Calculated results with some random noise added

formula & space group & system & theory & remark & result \\
\hline
4H-SiC & - & point defect $\mathrm{Cl_{C}}$ & approximate HSE06 & - & triple donor level (2+/3+) above E$_{v}$ 1.8 eV \\
cubic Y$_{2}$O$_{3}$ & Ia$\bar{3}$ & point defect $\mathrm{v_{O}}$ & approximate HSE06 & at or just beyond a band edge in HSE06 & double acceptor level (2-/-) above E$_{v}$ 5.9 eV \\
hafnium zirconium oxide HfZrO$_{4}$ & Pc & $\mathrm{Sr_{Hf}}$–$\mathrm{Y_{Hf}}$ complex, ordered alloy & approximate HSE06 & the host may rearrange around Sr_Hf(+1) & E$_{bind}$ ($\mathrm{Sr_{Hf}}$[+] + $\mathrm{Y_{Hf}}$[-] → ($\mathrm{Sr_{Hf}}$-$\mathrm{Y_{Hf}}$)[0], energy cost of separating the pair) 0.75 eV \\
zinc-blende GaAs & F$\bar{4}$3m & $\mathrm{B_{Ga}}$–$\mathrm{Si_{Ga}}$ complex & approximate HSE06 & - & E$_{bind}$ (E$_{F}$ at midgap, energy cost of separating the pair) -0.3 eV \\
wurtzite GaN & - & $\mathrm{C_{N}}$–$\mathrm{Ca_{Ga}}$ complex & approximate HSE06 & - & transition level (-/2+) above E$_{v}$ 0.95 eV \\
rutile SnO$_{2}$ & - & $\mathrm{N_{O}}$–$\mathrm{Ta_{Sn}}$ complex & approximate HSE06 & - & E$_{bind}$ ($\mathrm{N_{O}}$[-] + $\mathrm{Ta_{Sn}}$[+] → ($\mathrm{N_{O}}$-$\mathrm{Ta_{Sn}}$)[0], energy cost of separating the pair) 0.97 eV \\
tetragonal SrTiO$_{3}$ & - & $\mathrm{Br_{i}}$ migration, charge state -1 & approximate r2SCAN & r2SCAN's barrier changed by +0.34 eV from the smaller supercell to the larger, so it may not be converged in the cell's size & migration energy (E$_{m}$) for three-dimensional transport 1.62 eV \\
monoclinic ZrO2 & P21/c & Ti on Zr's site next to interstitial F & approximate HSE06 & Ti_Zr–F_i can rearrange into a lower defect; F_i can rearrange into a lower defect & E$_{bind}$ ($\mathrm{Ti_{Zr}}$[-] + $\mathrm{F_{i}}$[-] → ($\mathrm{Ti_{Zr}}$-$\mathrm{F_{i}}$)[2-], energy cost of separating the pair) 0.1 eV \\
zinc-blende ZnS & - & $\mathrm{v_{Zn}}$–$\mathrm{v_{Zn}}$ complex & approximate HSE06 & v_Zn–v_Zn(+1) can rearrange into a lower defect; the host may rearrange around v_Zn–v_Zn(+1); v_Zn–v_Zn can rearrange into a lower defect; the host may rearrange around v_Zn(+1) & E$_{bind}$ ($\mathrm{v_{Zn}}$[0] + $\mathrm{v_{Zn}}$[+] → ($\mathrm{v_{Zn}}$-$\mathrm{v_{Zn}}$)[+], energy cost of separating the pair) 1.31 eV \\
zinc-blende GaSb & - & $\mathrm{Si_{Sb}}$–$\mathrm{v_{Sb}}$ complex & approximate HSE06 & Si_Sb–v_Sb(-2) can rearrange into a lower defect; the host may rearrange around Si_Sb–v_Sb(-2); Si_Sb–v_Sb can rearrange into a lower defect & transition level (2-/0) above E$_{v}$ 0.3 eV \\
α-Al$_{2}$O$_{3}$ & R$\bar{3}$c & $\mathrm{Cl_{O}}$–$\mathrm{Cl_{O}}$ complex & approximate HSE06 & - & E$_{bind}$ (neutral pair from neutral constituents, energy cost of separating the pair) 2.21 eV \\
β-Si$_{3}$N$_{4}$ & P6$_{3}$/m & $\mathrm{B_{Si}}$–$\mathrm{B_{Si}}$ complex & approximate HSE06 & the host may rearrange around B_Si–B_Si(0) & E$_{bind}$ (neutral pair from neutral constituents, energy cost of separating the pair) 1.69 eV \\